Surrogate-model predictions

- monoclinic HfO2, La_Hf-Ni_i complex: estimated HSE06 binding energy (positive if they attract) (Fermi level at the conduction band's bottom) 0.09 eV
- α-Al2O3, C on O's site next to interstitial Co: ML-predicted HSE06 binding energy (positive if they attract) (C_O(-1) + Co_i(+1) → C_O–Co_i(0)) 2.07 eV
- monoclinic ZrO2, single Zr vacancy adjacent to a single Mn interstitial: estimated HSE06 complex binding energy with E_F at mid-gap 4.48 eV
- 4H-SiC, Ga_Si-N_i pair: ML-estimated HSE06 binding energy of the pair in charge state +1 1.15 eV
- alpha-quartz SiO2, first-neighbour pair formed by the I_O substitutional defect and substitutional C on the Si site: ML-estimated HSE06 binding energy for E_F pinned at the conduction band's bottom 3.33 eV